Task: estimate the ML-r²SCAN result for Ni3Pd12RuRh8 (space group P63/mmc).
Answer: estimated band gap 0.0 eV

Q: What does ML-r2SCAN+rVV10 give for Be17H14N4S (space group P21, monoclinic)?
A: The estimated band gap is 2.8 eV.

Task: estimate the ML-r2SCAN+rVV10 result for AuTaO4 (space group P21/c).
Answer: estimated band gap 1.1 eV

Task: estimate the ML-PBEsol result for Sc2Mo3TaN6 (space group P63/mcm, hexagonal).
Answer: estimated band gap 0.0 eV

Task: estimate the ML-r²SCAN result for La6Al23 (space group Fm-3m, cubic).
Answer: estimated band gap 0.0 eV

Q: What does ML-r2SCAN+rVV10 give for Rb6Ti2O7 (space group C2/m, monoclinic)?
A: The estimated band gap is 3.8 eV.

Task: estimate the ML-r²SCAN result for Ti4Au2Ga5 (space group P2/m, monoclinic).
Answer: estimated band gap 0.0 eV

Task: estimate the ML-r²SCAN result for CsTi7V3Se7 (space group P21/c, monoclinic).
Answer: estimated band gap 0.0 eV